Approximate values from a learned model (not first-principles results)

With ML-r²SCAN+U, we obtain for MgFeCr4O8 (P32) (remark: without LO-TO splitting) an ω_max(Γ) of 684 cm-1.

Calculations on Al3Ga2BN6 (P-4m2) with ML-r2SCAN yield a modulus of rigidity (G) of 135 GPa.

With ML-r²SCAN+rVV10, we obtain for Au (100)/1L-PtTe2 a Wad (unrelaxed) of 1.06 J/m².

With ML-r2SCAN, we obtain for BiCaO3 (P2_1/c) a heat of formation of -1.99 eV/atom.

With ML-r2SCAN, we obtain for HfInSc14 (P4/mmm) a heat of formation of -0.01 eV/atom.

Calculations on InIrLi2S4 (Pca2_1) with ML-DD-r²SCANH with spin-orbit coupling yield a predicted band gap of 2.51 eV.

With ML-r2SCAN, we obtain for the (221) surface of Au2LiRh (Fm-3m) a surface energy σ of 1.22 J/m².

Calculations on P4/mmm Ba2Nb5O9(001) on P42/mnm TiO2(101) with ML-r²SCAN+rVV10 with HSE06 band edges (remark: this method failed a lab check) yield an electron injection barrier of 0.40 eV.

With ML-HSE06 + spin-orbit coupling, we obtain for the Al0.125Ga0.875As0.5625Sb0.4375–In0.4375Al0.1875Ga0.375As0.6875Sb0.3125 heterointerface on a (001) InP substrate (remark: this method failed a lab check) a conduction band offset of In0.4375Al0.1875Ga0.375As0.6875Sb0.3125 with respect to Al0.125Ga0.875As0.5625Sb0.4375 of -0.20 eV.

With ML-r²SCAN with hybrid band edges, we obtain for the interface between Al0.5Ta0.5O1.22N0.52 and 4H-SiC (remark: a learned potential made the glass; this method failed a lab check) a ΔEc (Al0.5Ta0.5O1.22N0.52 relative to 4H-SiC) of -0.05 eV.

With ML-r2SCAN, we obtain for the neutral oxygen vacancy (VO) in LaO2ScSe (Cmcm) (O-rich) a formation energy E_f of 6.58 eV.

Calculations on double-layer Pd3Hg2Se2 with ML-r²SCAN+rVV10 (remark: this method failed a lab check) yield a work of adhesion of 0.539 J/m².

Calculations on Co2ILa2 (P6_3/mmc) with ML-r²SCAN+rVV10 yield a heat of formation of -0.60 eV/atom.

Calculations on CsH2KO2 (I4/mcm) with ML-r²SCAN+rVV10 yield a hole effective mass mh* of 3.9 m_e.

With ML-HSE06 + spin-orbit coupling, we obtain for the In0.625Ga0.375As0.6875P0.3125–Al0.375In0.625P heterointerface on a (001) In0.9375Ga0.0625P substrate (remark: this method failed a lab check) a conduction band offset of In0.625Al0.375P with respect to In0.625Ga0.375As0.6875P0.3125 of 0.71 eV.

With ML-r2SCAN, we obtain for HfY (P-6m2) a B0 of 65 GPa.

With ML-r2SCAN, we obtain for HgO6V2 (Pbca) a modulus of rigidity (G) of 31.7 GPa.

Calculations on the (010) surface of Al7GaN8 (Cm) with ML-r2SCAN yield a surface energy σ of 2.46 J/m².

Calculations on PdTe2/1L-ZrSe2 with ML-r²SCAN+rVV10 with HSE06 band edges (remark: this method failed a lab check) yield an electron injection barrier of 0.26 eV.

Calculations on a scandium-for-magnesium substitution (ScMg) in As4Cu2Mg2Sr3 (P-3m1) with ML-r²SCAN with HSE06 band edges (remark: further charges may be stable) yield an ε(+/0) − Ev of 0.80 eV.

Calculations on BiGaO3 (Pc) with ML-r2SCAN yield a modulus of rigidity (G) of 44.5 GPa.

Calculations on the BaGeO3–KTaO3 heterointerface on a (001) LaInO3 substrate with an ML model of a dielectric-dependent hybrid + spin-orbit coupling (remark: this method failed a lab check) yield a conduction band offset of KTaO3 with respect to BaGeO3 of 1.69 eV.

With ML-r²SCAN+U, we obtain for CdCu3F8 (P1) an effective mass of electrons of 20.3 m_e.

Calculations on Ba2C17Si20 (C2) with ML-G0W0 with spin-orbit coupling yield a predicted band gap of 1.67 eV.